These calculated values have been blurred a little, so none is exact

When an yttrium–nitrogen defect pair (Y_Hf–N_O) in monoclinic HfO2 is calculated with approximate HSE06 (remark: the host may rearrange around N_O–Y_Hf(+5); N_O–Y_Hf(+5) may not be converged), the transition level above valence band (+5/+4) is 0.99 eV. When a hydrogen–zinc defect pair (H_i–Zn_Si) in Si is calculated with approximate HSE06 (remark: at or just beyond a band edge in HSE06), the transition level above valence band (+1/0) is 0.2 eV.